# Output of a DFT surrogate

crystal & functional & remark & result \\
\hline
interface of Al$_{0.125}$Ga$_{0.875}$As$_{0.5625}$Sb$_{0.4375}$ with CdS$_{0.25}$Se$_{0.625}$Te$_{0.125}$, pseudomorphic on InP(001) & ML-HSE06 + SOC & this method failed a lab check & conduction band offset of CdS$_{0.25}$Se$_{0.625}$Te$_{0.125}$ with respect to Al$_{0.125}$Ga$_{0.875}$As$_{0.5625}$Sb$_{0.4375}$ -0.56 eV \\
interface of In$_{0.8125}$Ga$_{0.1875}$As$_{0.6875}$P$_{0.3125}$ with Hg$_{0.3125}$Mg$_{0.6875}$S$_{0.625}$Te$_{0.375}$, pseudomorphic on InP(001) & ML-HSE06 + SOC & this method failed a lab check & conduction band offset of Hg$_{0.3125}$Mg$_{0.6875}$S$_{0.625}$Te$_{0.375}$ with respect to In$_{0.8125}$Ga$_{0.1875}$As$_{0.6875}$P$_{0.3125}$ 0.39 eV \\
interface of CdTe with Zn$_{0.3125}$Cd$_{0.6875}$Se$_{0.125}$Te$_{0.875}$, pseudomorphic on MgTe(001) & ML-HSE06 + SOC & this method failed a lab check & conduction band offset of Zn$_{0.3125}$Cd$_{0.6875}$Se$_{0.125}$Te$_{0.875}$ with respect to CdTe -0.04 eV \\
In0.25Ga0.75As0.3125P0.6875/In0.0625Al0.1875Ga0.75As0.375P0.625 on GaP(110) & ML-HSE06 + SOC & this method failed a lab check & conduction band offset of In$_{0.0625}$Al$_{0.1875}$Ga$_{0.75}$As$_{0.375}$P$_{0.625}$ with respect to In$_{0.25}$Ga$_{0.75}$As$_{0.3125}$P$_{0.6875}$ 0.05 eV \\